Estimates, from a fitted model

For each compound: ML-estimated band gap [eV]; ML-estimated thermal conductivity [W/(m K)]; ML-estimated highest optical mode frequency [wavenumbers]; ML-estimated volume per atom [Å³]; ML-estimated T_m [K]
MgIn2GeAs4 | 0.9, 5.7, 303, 26.1, 1100
MgAgSbSe3 | 1.3, 0.447, 250, 24.0, 950
Sb2Se2.26S0.74 | 1.2, 0.86, 274, 26.4, 830
Mn0.75Zn0.25C2S2N2 | 3.9, 2.67, 2045, 19.18, 640
PS2 | 3.1, 4.19, 635, 24.1, 660
As1.4P0.6Te3 | 0.74, 0.90, 269, 27.9, 660
ErFO | 7.1, 5.3, 525, 12.77, 2400
BaCoI4N6O27 | 3.4, 1.16, 1447, 14.08, 600